Estimated by a model fitted to DFT

With estimated HSE06, we obtain for a vacancy left by a missing Zn atom next to W at a site normally held by Zn in zinc-blende ZnSe (F-43m) (remark: shallow levels aren't counted) a position of the 0/-1 level above the VBM of 1.79 eV.

Calculations on the Sc_Hf-Si_Hf pair in monoclinic HfO2 with ML-estimated HSE06 (remark: shallow levels aren't counted) yield a location of ε(-1/-2) above the valence band edge of 4.89 eV.

With ML-estimated HSE06, we obtain for substitutional Ba on the In sublattice beside Al in place of one Ga atom in crystalline InGaZnO4, with Ga and Zn ordered in rows (remark: shallow levels aren't counted) a position of the +1/0 level above the VBM of 0.48 eV.

Calculations on a nearest-neighbor pair of a Zr_Al substitution and a Si_Al substitution in theta-Al2O3 with ML-HSE06 (remark: shallow levels aren't counted) yield a thermodynamic -1/-2 level above the valence band of 6.32 eV.

Calculations on a single I atom replacing O immediately neighbouring substitutional F on the O site in rutile (TiO2) with estimated HSE06 (remark: shallow levels aren't counted) yield a thermodynamic charge transition level (+5/+4) from the valence band of 0.2 eV.

Calculations on the Ta_Al-V_La complex in rhombohedral LaAlO3 with estimated HSE06 (remark: shallow levels aren't counted) yield a (-2/-3) level measured from the valence band maximum of 5.3 eV.

Calculations on the nearest-neighbour pair of substitutional N on the O site and the N_O substitutional defect in hexagonal La2O3 (P-3m1) with ML-estimated HSE06 (remark: shallow levels aren't counted) yield an energy of the +4/+3 transition above the valence band top of 1.97 eV.

With ML-HSE06, we obtain for the C_i defect and C at an interstitial site side by side in wurtzite ZnO (remark: shallow levels aren't counted) a transition level above valence band (+1/0) of 1.69 eV.

With ML-estimated HSE06, we obtain for S on the O site next to a H atom at an interstitial site in bixbyite Sc2O3 (remark: shallow levels aren't counted) a +3/+1 level relative to the VBM of 1.66 eV.

Calculations on a complex of B on the C site and interstitial Co in C (Fd-3m) with surrogate HSE06 (remark: shallow levels aren't counted) yield a (0/-1) level measured from the valence band maximum of 5.14 eV.

With estimated HSE06, we obtain for substitutional As on the Al sublattice paired with Sc replacing an Al atom in wurtzite AlN (P63mc) (remark: shallow levels aren't counted) a ε(+1/0) above the valence band maximum of 3.07 eV.

With surrogate HSE06, we obtain for an interstitial H atom and the O_Ge substitutional defect on neighbouring sites in SiGe, ordered as zinc blende (the real alloy is random) (remark: shallow levels aren't counted) a ε(+1/0) referenced to the valence band edge of 0.72 eV.

Calculations on a complex of Sn substituting for Mo and substitutional Li on the Mo site at nearest-neighbour separation in molybdenite (MoS2) (P63/mmc) with estimated HSE06 (remark: shallow levels aren't counted) yield a ε(-1/-2) referenced to the valence band edge of 0.53 eV.

Calculations on Cl on O's site next to Sn on Zr's site in monoclinic ZrO2 (P21/c) with ML-predicted HSE06 (remark: shallow levels aren't counted) yield a +4/+3 charge-state transition energy above the VBM of 0.01 eV.

With ML-estimated HSE06, we obtain for Hf on the Ga site next to a Mn interstitial in wurtzite GaN (P63mc) (remark: shallow levels aren't counted) a +2/+1 ionization level above the VBM of 1.78 eV.

With ML-predicted HSE06, we obtain for the P_O-S_O complex in wurtzite BeO (remark: shallow levels aren't counted) a +4/+3 thermodynamic level (from VBM) of 0.17 eV.